Approximate values from a learned model for possibly hypothetical materials (not simulated directly).

Formula	Symmetry	Case	Method	Remark	Result
InVO₃	P3̄m1, trigonal	point defect Fe_In, in the growth environment that most promotes this defect	ML-r2SCAN with HSE06 band edges	further charges may be stable	formation energy with the Fermi level at midgap 0.44 eV
(NH₄)₂MgF₄	Pnma, orthorhombic	-	ML-r2SCAN+rVV10	-	electron band mass 0.53 mₑ
NiTe	P63/mmc	(10-11) surface	ML-r2SCAN	-	electron work function 4.75 eV
amorphous C₆₃N₁₆Si₂₁ (2.404 g/cc)	-	-	ML-r2SCAN+rVV10	a learned potential made the glass	energy of formation ΔEf 0.17 eV atom⁻¹
Mg(OH)F	P3m1	(11-21) surface	ML-r2SCAN	-	E_surf 0.79 J m⁻²
amorphous Si₀.₇₉Zr₀.₁₂Ta₀.₀₉O₁.₅₉N₀.₃	-	-	ML-r2SCAN+rVV10	a learned potential made the glass	energy of formation ΔEf -2.68 eV atom⁻¹
BaCrO₄	P2₁/c, monoclinic	(010)-oriented surface, from the bulk band edges	ML-HSE06	-	E_vac − E_VBM 8.21 eV
AlGaAs (Al fraction 0.75)/AlGaAs (Al fraction 0.125) heterojunction on Al₀.₃₇₅Ga₀.₆₂₅As(001)	-	-	ML-HSE06 + spin-orbit coupling	this method failed a lab check	VBM of Al₀.₇₅Ga₀.₂₅As relative to Al₀.₁₂₅Ga₀.₈₇₅As -0.37 eV
SrAu₂Cd₅	Immm, orthorhombic	Au_Cd–Cd_Au double antisite, charge: 0	ML-r2SCAN	-	ΔE for site exchange of a nearby atom pair 0.21 eV
Mg2ZnO3	P-3m1	interstitial Ag	an ML model of the study of a defect (r2SCAN, against HSE06's band edges)	further charges may be stable	defect formation energy E_f (EF at midgap, most favorable chemical potentials) 6.51 eV
1L-HfSe₂ on a RuO₂(110) electrode	-	-	ML-r2SCAN+rVV10 with HSE06 band edges	this method failed a lab check	electron injection barrier 0.70 eV
Ag	Fm-3m	dilute Mn solute	ML-r2SCAN	-	ΔH_sol (elemental solute reference) 0.21 eV
C₃₂H₁₆GeCl₂N₈	P1̄, triclinic	-	ML-r2SCAN+rVV10	-	electron band mass 3.8 mₑ
K₂Zn(NH₂)₄	P1̄, triclinic	point defect Nᵢ	ML-HSE06	further charges may be stable	acceptor level (0/−) above Ev 2.41 eV
CsGa₂Co	P6̄m2, hexagonal	point defect V_Co×, Co-rich conditions	ML-r2SCAN	-	formation enthalpy 0.24 eV
CuAlO₂(011̄2) (R3̄m)/Sr₂Nb₂O₇(010) (Cmc2₁)	-	-	ML-r2SCAN+rVV10 with HSE06 band edges	-	VBM of CuAlO₂ relative to Sr₂Nb₂O₇ 2.89 eV